crystal  functional  interface energy [J/m²]
MoN on diamond(111)  ML-r²SCAN  0.36